ML-r²SCAN+rVV10 gives MgI2(0001)/Sr2Ge(001) (remark: this method failed a lab check) a work of interfacial separation of 0.27 J/m2. ML-r2SCAN meta-GGA gives Zr3InC in Cmcm a predicted band gap E_g of 0.00 eV. ML-r2SCAN meta-GGA gives Gd5Ni2Bi in I4/mcm a formation energy per atom of -0.46 eV atom⁻¹. ML-r²SCAN+rVV10 gives Sr3LaNd2Co3Si3(0001) surface in P3m1 an electron work function of 3.15 eV. ML-r2SCAN meta-GGA gives Zr2Fe3MoB12 in P6/mmm a bulk modulus B_0 of 249 GPa. ML-optB86b-vdW gives La3Ga4Cl in I4/mcm a formation energy per atom of -1.07 eV atom⁻¹. ML-r2SCAN meta-GGA gives SiO2/HfO2 (amorphous, dipole layer: Sr oxide, cation dose: 3.6×10¹⁴/cm²) (remark: a learned potential made the glass; this method failed a lab check; the HfO2 is largely crystalline) a threshold-voltage change (ΔV_TH) of -1.148 V. ML-RPBE predicts that ordered Co4BiTe1.5S0.5P3Pb2(011) surface in Imm2 has an E_ad of C using RPBE of 3.39 eV. ML-r2SCAN meta-GGA gives NiPd/amorphous Al2O3 (remark: a learned potential made the glass) an unrelaxed work of adhesion of 1.26 J/m2. ML-r2SCAN meta-GGA gives Y2Ga12Mo2Rh13(111) surface in C2/m a surface energy σ of 1.71 J/m2. ML-r2SCAN meta-GGA predicts that Au3In on top of Ga2AsP(001) has a specific interfacial energy of 0.49 J/m2. ML-r²SCAN+rVV10 predicts that Ca2In3Ga3Fe in C2/m has a formation energy per atom of -0.32 eV atom⁻¹. ML-r²SCAN+rVV10 gives Sb2S2Te in bilayer form (remark: this method failed a lab check) an interlayer separation energy of 0.303 J/m2. ML-HSE06 hybrid DFT predicts that KZrAsSe in P6_3/m has a static relative permittivity of 19.1. ML-r2SCAN meta-GGA predicts that a single Zn ↔ In site swap in In2ZnRh9 in P4/mmm (charge: 0) has an antisite pair formation energy (nearby sites) of -0.15 eV. ML-r²SCAN with HSE06 band edges gives the W_As defect in GaAsO4 in P3_121 (growth conditions most conducive to defect formation) (remark: further charges may be stable) a defect formation energy E^f for a mid-gap Fermi level of 0.34 eV. ML-r2SCAN meta-GGA gives KLaBeF6 in P2_1/m (remark: without LO-TO splitting) a highest phonon wavenumber at q = 0 (without LO–TO splitting) of 847 cm⁻¹. ML-GGA-PBEsol gives the (001) surface of Ga3Ge in P4/mmm a surface energy σ of 0.52 J/m2. ML-r2SCAN meta-GGA gives TiPt6Al(111) surface in Fm-3m a surface energy σ of 1.89 J/m2. ML-r²SCAN+rVV10 gives ordered Y4As0.5Sb2.5 in I-4 a Drude plasma energy ħΩ_p of 1.77 eV. ML-r²SCAN+rVV10 predicts that CsK3Pb2Cl8 in P1 has a formation energy per atom of -1.92 eV atom⁻¹. ML-r²SCAN+rVV10 gives K3Na3SnI8 in R-3m an average electron effective mass of 0.66 m₀. ML-r2SCAN meta-GGA predicts that Cs2In3Bi in C2/c has a formation energy per atom of -0.33 eV atom⁻¹. ML-r²SCAN with HSE06 band edges gives a praseodymium antisite on the indium site in InPr3O6 in Cmc2_1 (remark: further charges may be stable; 4f levels left out) a (+1/0) donor level above the valence band of 0.74 eV. ML-r²SCAN+rVV10 with HSE06 band edges predicts that ML phosphorene supported on graphite (remark: this method failed a lab check) has an n-type SBH of 0.74 eV. ML-r2SCAN meta-GGA gives Zr3Mn/amorphous ZrO2 (remark: a learned potential made the glass) an unrelaxed work of adhesion of 4.00 J/m2. ML-r2SCAN meta-GGA predicts that TiNb in Cmmm has a predicted band gap E_g of 0.00 eV. ML-r2SCAN meta-GGA predicts that Ca3Pd4Ge4 in I-43m has a predicted band gap E_g of 0.00 eV. an ML model of a dielectric-dependent hybrid + spin-orbit coupling gives Y0.5Bi0.5ScO3/SrHfO3 on PbZrO3(001) (remark: this method failed a lab check) a VBO (Y0.5Bi0.5ScO3 relative to SrHfO3) of 1.17 eV. ML-r²SCAN+rVV10 predicts that ordered BaSe1.5Te0.5 in P1 (T/K = 300) has a phonon thermal conductivity of the isotopically pure crystal of 0.95 W m⁻¹ K⁻¹. ML-r2SCAN meta-GGA predicts that non-crystalline Ti22.1La13.5O64.4 (remark: a learned potential made the glass) has a dielectric constant κ (static) of 26.4. ML-r2SCAN meta-GGA gives SrMoC2 in R-3m a predicted band gap E_g of 0.00 eV.